Estimates, from a fitted model

ML-estimated Debye temperature [kelvin]
Ti$_{0.1}$Cr$_{0.9}$Si$_2$ 792
Mn$_{2.02}$Al$_{0.904}$V$_{0.538}$O$_{0.538}$ (#225) 495
Pt$_3$Tl$_7$ 153
LaAl0.7Co4.3 287
CaCoPO 452
Ca2B5H2Se10Cl 209
NaTl8BiN2F6 134
TmIr4Si2 314
Dy(In3Ru)4 250
As$_4$O$_5$ (#186) 227
BaGe2N2 (I4/mmm) 345
Ca$_5$P$_{12}$IrRh$_{20}$ 344
Mo$_2$F$_5$ (#127) 282
Nb$_4$Pd$_3$Lu$_{16}$ 168
Ta$_2$V$_{3.55}$Si$_{0.45}$ 354
ErIrAl 238
Bi$_2$Te$_{0.8}$Se$_{0.2}$O$_6$ 307
Ni$_2$CuAs (#194) 286
TaPtAl (Pnma) 319
WPtGe 267
Ca2V2S3O13 429
Pr$_2$BiN$_3$ 292